ML-DFT (r2SCAN) gives a (321) slab of cubic zinc nickel selenide (ZnNi₃Se₄) (P4̄3n) a surface formation energy of 0.59 J/m2.

ML-DFT (r2SCAN) gives a (112̄2) slab of hexagonal thorium nickel boride (Th₃Ni₁₃B₂) (P6/mmm) an E_ads(H) from r2SCAN of -0.90 eV.